Neural-network predictions for real and hypothetical materials (not simulated directly).

## CoSn in P63/mmc, Co–Sn antisite pair, charge: 0
ML-DFT-r2SCAN results
energy cost of swapping two nearby atoms: 2.92 eV

## Ca3SiSe in Imma, Ca and Si on each other's sites, charge: 0
ML-DFT-r2SCAN results
energy cost of swapping two nearby atoms: 5.71 eV

## Ga2Sb3 in Pnma, Sb–Ga antisite pair, charge: 0
ML-DFT-r2SCAN results
energy cost of swapping two nearby atoms: 1.09 eV

## ScSn3Ge2IrPd4 in Pmm2, Ir–Sn antisite pair, charge: 0
ML-DFT-r2SCAN results
energy cost of swapping two nearby atoms: 2.03 eV

## CoMo3PdPb in Cmme, Mo–Pd antisite pair, charge: 0
ML-DFT-r2SCAN results
energy cost of swapping two nearby atoms: 0.93 eV

## PbSnTe2 in P4/mmm, Pb–Sn antisite pair, charge: 0
ML-r2SCAN+rVV10 results
energy cost of swapping two nearby atoms: -0.04 eV

## MgLaGaO4 in Cmcm, Ga–Mg antisite pair, charge: 0
ML-DFT-r2SCAN results
energy cost of swapping two nearby atoms: 0.68 eV

## Cs3Sc(AsO4)2 in P-3m1, Sc–Cs antisite pair, charge: 0
ML-DFT-r2SCAN results
energy cost of swapping two nearby atoms: 4.55 eV

## ScAuTe in F-43m, Au–Te antisite pair, charge: 0
ML-r2SCAN+rVV10 results
energy cost of swapping two nearby atoms: 1.95 eV

## Co2Al5 in P63/mmc, Al–Co antisite pair, charge: 0
ML-DFT-r2SCAN results
energy cost of swapping two nearby atoms: 1.91 eV

## Ru3P4 in C2/m, P–Ru antisite pair, charge: 0
ML-DFT-r2SCAN results
energy cost of swapping two nearby atoms: 3.57 eV

## Mn3Pd4Ga4 in Immm, Ga–Pd antisite pair, charge: 0
ML-DFT-r2SCAN results
energy cost of swapping two nearby atoms: 0.55 eV